Machine-learning estimates (not simulated directly):

At the ML-r2SCAN meta-GGA level, Ca2Ir2P in C2/c shows a reflectance at 650 nm of 43.1 %. According to ML-r2SCAN meta-GGA, Sc4Mn9Cr3Sn4Ru12 in Pmmm has a reflectance at 650 nm of 55.0 %. According to ML-r2SCAN meta-GGA, Ca2Ge3Ir in P6/mmm has a reflectance at 650 nm of 41.0 %. At the ML-r2SCAN meta-GGA level, Au2HfMg2Zn2 in R-3m shows a reflectance at 650 nm of 53.0 %. According to ML-r2SCAN meta-GGA, Zr8Ni21 in P-1 has a reflectance at 650 nm of 60.4 %. According to ML-r2SCAN+rVV10, AgLa4SSe2 in P2/m has a reflectance at 650 nm of 49.1 %. At the ML-r2SCAN meta-GGA level, TiZn2Zr in Fm-3m shows a reflectance at 650 nm of 53.4 %. According to ML-r2SCAN meta-GGA, Au6SrTi4 in P-6m2 has a reflectance at 650 nm of 55.3 %. According to ML-r2SCAN meta-GGA, CaPtSm in P213 has a reflectance at 650 nm of 54.9 %. According to ML-r2SCAN meta-GGA, AuLa2 in C2/m has a reflectance at 650 nm of 67.9 %. At the ML-r2SCAN meta-GGA level, Sc2RhZn in P4/mmm shows a reflectance at 650 nm of 52.1 %. At the ML-r2SCAN meta-GGA level, BiMg4O in P-43m shows a reflectance at 650 nm of 47.5 %.